Output of a DFT surrogate for known or invented materials

Calculations on Si6InNi5 (P21/c) with ML-r2SCAN meta-GGA yield a universal anisotropy index A^U of 1.02. Calculations on HfTa7Ge4Sb7 (R-3m) with ML-r2SCAN+rVV10 yield a reflectance at the dip minimum of 45.5 %. With ML-HSE06 hybrid DFT, we obtain for triclinic barium tantalum niobium oxide BaTaNbO6 (P-1, no. 2) an αel of 15.8 Å³ per formula unit. Calculations on monoclinic barium zirconium oxide BaZr6O13 (Pm, no. 6) with ML-r2SCAN meta-GGA yield an elastic constant C12 of 113 GPa.